crystal; space group; system; functional; remark; result
CeRu8Pt7O32; P1, No. 1; -; ML-r²SCAN; -; predicted band gap 0.00 eV
KMn2FeO6; C2/m, No. 12; -; ML-HSE06, on the structure from r²SCAN+U; -; electronic permittivity 4.39
RbNa3Tl12Si4O16; I4/m, No. 87; -; ML-r²SCAN; -; electronic permittivity 4.78
CoGeS; P213, No. 198; -; ML-r²SCAN; -; resistivity at 300 K 68 μΩ cm
nickel germanide (101) (Pnma)/Bi12GeO20(110) (I23) Schottky contact; -; -; ML-r²SCAN+rVV10 with HSE06 band edges; this method failed a lab check; electron barrier 1.21 eV
iron(110) deposited on TaN-ended ε-Fe2N-type ditantalum nitride (11−21); -; -; ML-r²SCAN+rVV10; this method failed a lab check; work of separation 4.28 J/m²
Sr6CaGe(BO3)6; R-3, No. 148; -; ML-r²SCAN; -; electronic permittivity 3.01
Na2CsLuBr6; Fm-3m, No. 225; -; ML-r²SCAN+rVV10; -; electron effective mass 0.96 m_e
Sc4PtIn3; P4/mmm, No. 123; (110) surface plane; ML-RPBE; -; adsorption energy of O by RPBE -2.47 eV
junction between β-Ga1.25Al0.75O3 and β-Al0.5In0.25Ga1.25O3, coherently strained to (001)-oriented β-Al0.75In0.25GaO3; -; -; an ML model of a dielectric-dependent hybrid + SOC; this method failed a lab check; electron barrier from the first layer into the second -0.44 eV
PbInF7; P-1; -; ML-r²SCAN; -; predicted band gap 2.81 eV
Cu2BeSiTe4; I-4, No. 82; Te vacancy defect; ML-r²SCAN+rVV10 with HSE06 band edges; further charges may be stable; transition level above valence band (0/-1) 0.82 eV
CoFe3; P63/mmc; (20-21) surface; ML-r²SCAN; -; surface energy 2.39 J/m2
Mg3RuO6; R-3, No. 148; -; ML-r²SCAN+U; -; bulk modulus 143 GPa
NaLiHWB3O8; P21/c; -; ML-r²SCAN; -; predicted band gap 3.87 eV
ReNi6Pd3O14; I4/m, No. 87; -; ML-r²SCAN+U; -; bulk modulus 178 GPa
YPd2; I41/amd, No. 141; interchange of one Pd atom and one Y atom, charge: 0; ML-r²SCAN; -; energy to exchange two nearby atoms 2.89 eV
NaSr4Ge2SN5; P-1, No. 2; (1-11) surface plane; ML-r²SCAN; -; surface energy 0.79 J/m2
bilayer CrBr3; -; -; ML-r²SCAN+rVV10; this method failed a lab check; work of separation 0.202 J/m²
Ba4SeBr2Cl2O; P63mc, No. 186; -; ML-r²SCAN; -; predicted band gap 3.60 eV
amorphous La49Si46Y5 oxynitride with 20% N; -; -; ML-r²SCAN; a learned potential made the glass; formation energy -3.00 eV/atom
LaInPN; P4/nmm, No. 129; -; ML-HSE; -; predicted band gap 1.26 eV
hafnium oxide/WZr interface, with 2 O/nm² at the interface; -; -; ML-r²SCAN; a learned potential made the glass; unrelaxed work of separation 3.58 J/m²
C10Rb12Bi6O; C2/c, No. 15; -; ML-r²SCAN+rVV10; -; electron effective mass 0.55 m_e
glassy Al–Ag–Se (36 at.% Al, 23 at.% Ag and 41 at.% Se); -; -; ML-r²SCAN+rVV10; a learned potential made the glass; density 4.87 g/cm³
lead(100) (Fm-3m)/IGZO(11-20) (R3m) Schottky contact; -; -; ML-r²SCAN+rVV10 with HSE06 band edges; this method failed a lab check; electron barrier 0.13 eV
Sr; P63/mmc; dilute Mg solute; ML-r²SCAN; -; heat of solution from its element 0.31 eV
GaTa4Ge3Te4; P-31m, No. 162; (10-10) surface plane; ML-r²SCAN; -; work function 4.58 eV
CaYAl; P2/m, No. 10; -; ML-r²SCAN; without LO-TO splitting; highest zone-center phonon 251 cm-1
face-centered cubic Hf; -; Cu as a dilute alloying solute; ML-r²SCAN; -; heat of solution from its element 0.56 eV
Ba3FePt5O14; C2, No. 5; -; ML-r²SCAN+U; -; electron effective mass 4.7 m_e
SrYRbSe2S; P21, No. 4; (001) surface plane, from the bulk band edges; ML-HSE; -; ionization potential 3.39 eV